| compound | theory | remark | result |
|---|---|---|---|
| film of BaTiO3(110) (P4mm) on RbHoSe2(10-14) (R-3m) | ML-r2SCAN+rVV10 with HSE06 band edges | 4f levels left out | band offset CBM(BaTiO3) − CBM(RbHoSe2) -1.87 eV |
| P-43m Cu3NbSe4(100) on Fm-3m SnTe(100) | ML-r2SCAN+rVV10 with HSE06 band edges | - | band offset CBM(Cu3NbSe4) − CBM(SnTe) 0.59 eV |